{"formula": "Ta5Cu2Al", "sg": "I4/mmm", "xc": "ML-r2SCAN", "reflectance (633 nm) [%]": 57.5}
{"formula": "ScPd8Ge2", "sg": "Immm", "xc": "ML-r2SCAN", "reflectance (633 nm) [%]": 56.9}
{"formula": "MoSnSi", "sg": "Fdd2", "xc": "ML-r2SCAN", "reflectance (633 nm) [%]": 50.1}
{"formula": "ScVP2", "sg": "Pmc21", "xc": "ML-r2SCAN", "reflectance (633 nm) [%]": 47.5}
{"formula": "LaCd6Au5", "sg": "Immm", "xc": "ML-r2SCAN", "reflectance (633 nm) [%]": 73.9}
{"formula": "CuRh2Se4", "sg": "C2/m", "xc": "ML-r2SCAN", "reflectance (633 nm) [%]": 51.1}
{"formula": "W2CoCr", "sg": "I4/mmm", "xc": "ML-r2SCAN", "reflectance (633 nm) [%]": 60.4}
{"formula": "SrRhGa3", "sg": "Pm-3m", "xc": "ML-r2SCAN", "reflectance (633 nm) [%]": 50.9}
{"formula": "Sr2Cu5Ga4", "sg": "Fmmm", "xc": "ML-r2SCAN", "reflectance (633 nm) [%]": 60.7}
{"formula": "V2Cu9Te27", "sg": "I4/m", "xc": "ML-r2SCAN", "reflectance (633 nm) [%]": 57.9}
{"formula": "Zr2AgPd5", "sg": "Pbam", "xc": "ML-r2SCAN", "reflectance (633 nm) [%]": 57.4}
{"formula": "Sr2PdCu", "sg": "Amm2", "xc": "ML-r2SCAN", "reflectance (633 nm) [%]": 52.1}
{"formula": "Sc4CoSn", "sg": "C2/c", "xc": "ML-r2SCAN", "reflectance (633 nm) [%]": 48.9}
{"formula": "V6NiP", "sg": "Pm-3", "xc": "ML-r2SCAN", "reflectance (633 nm) [%]": 67.5}
{"formula": "NbAuSb", "sg": "F-43m", "xc": "ML-r2SCAN", "reflectance (633 nm) [%]": 45.9}
{"formula": "Mg2Ni4ZnGe3", "sg": "P-4m2", "xc": "ML-r2SCAN", "reflectance (633 nm) [%]": 62.8}